Rough figures, taken from calculations and perturbed at random

hexagonal GaN, nearest-neighbour configuration of the B-on-Ga substitution and an interstitial F atom
functional: approximate HSE06
remark: B_Ga–F_i can rearrange into a lower defect; F_i can rearrange into a lower defect
fixed-charge binding energy (q = -1): -0.01 eV

α-Al2O3, complex of a Si_Al substitution and a Ti_Al substitution
functional: approximate HSE06
binding energy (positive if they attract) (Si_Al(+1) + Ti_Al(0) → Si_Al–Ti_Al(+1)): -0.17 eV

4H-SiC, first-neighbour pair formed by F at a site normally held by C and one P atom in place of a host C atom
functional: approximate HSE06
charge-neutral pair binding energy: 1.26 eV

monoclinic HfO2, nearest-neighbor pair of a Ti atom occupying a Hf site and Sn at a Hf site
functional: approximate HSE06
complex binding energy, Sn_Hf(0) + Ti_Hf(-1) → Sn_Hf–Ti_Hf(-1): 0.35 eV